Ba2SnTe3 in P-3m1, trigonal by ML-r2SCAN meta-GGA => estimated direct band gap deformation potential ∂Eg,dir/∂ln V 0.27 eV
Rb2CaCdGa2F12 in Imma, orthorhombic by ML-r2SCAN meta-GGA => cohesive energy 4.29 eV/atom
La2Ir3ZnGa4 in Cm, monoclinic by ML-r2SCAN meta-GGA => light transmittance τv of a 10 nm layer 26.5 %
CsRbSn2I6 in P21/m by ML-r2SCAN+SOC => α (VB spin splitting) 0.0000 eV Å
Sr2CaAg6 in P4/mmm, (112) surface by ML-r2SCAN meta-GGA => direction-averaged surface stress (tensile positive) 0.50 N/m
Ba3CaS4 in P4/mmm, tetragonal, at 300 K by ML-r2SCAN+rVV10 => 90% thermal conductivity accumulation frequency 115 cm-1
NaLiSiH6 in P-3m1 by ML-r2SCAN+SOC => CB spin splitting 0.0 meV
CdAg2GeS4 in I222, orthorhombic by ML-r2SCAN meta-GGA => wavenumber ν̃ of the most intense IR line 355 cm-1